# Values estimated by a neural network for materials that may not exist

We ran ML-DFT (r2SCAN) on Ca26Mg(O2)27 [I4/mmm] and found that its hole mass is 4.1 m_e. When monoclinic Fe<sub>2</sub>Ni<sub>6</sub>Au [C2/m] is calculated with ML-DFT (PBEsol), the phonon-limited resistivity at 300 K is 3.60 μΩ cm. We ran ML-hybrid DFT (HSE06) on Si–Al–Sr–O–N glass (19.2 at.% Si, 16.7 at.% Al, 5.8 at.% Sr, 36.8 at.% O and 21.6 at.% N) (remark: a learned potential made the glass) and found that its estimated gap with tail states is 4.21 eV. We ran ML-RPBE on a (0001) slab of trigonal CrPt<sub>3</sub>Al<sub>2</sub> [P-3m1] and found that its adsorption energy of C by RPBE is 3.63 eV. When a neutral Ho vacancy in BaHoAgTe3 [Cmcm] (Ho-rich) is calculated with ML-r2SCAN+rVV10, the formation energy is 6.15 eV. When triclinic SiSb<sub>3</sub>H<sub>6</sub>NO<sub>3</sub> [P-1] is calculated with ML-r2SCAN+rVV10, the hole mass is 1.07 m_e. We ran ML-DFT (r2SCAN) on a (111) slab of monoclinic Li<sub>4</sub>HfTiO<sub>6</sub> [C2] and found that its surface energy is 1.00 J/m2. When rhombohedral Hf<sub>5</sub>LaN<sub>4</sub> [R-3m] is calculated with ML-DFT (r2SCAN), the phonon-limited resistivity at 300 K is 55 μΩ cm.